Output of a DFT surrogate for known or invented materials (not first-principles results):

With ML-r²SCAN, we obtain for crystalline HfWC2 on amorphous ZrO2 (remark: a learned potential made the glass) a unrelaxed work of separation of 2.20 J/m².

With ML-r2SCAN+rVV10, we obtain for Na₂TiTe₃ in No. 36 (at 300 K) an isotopically pure lattice thermal conductivity of 0.61 W/(m K).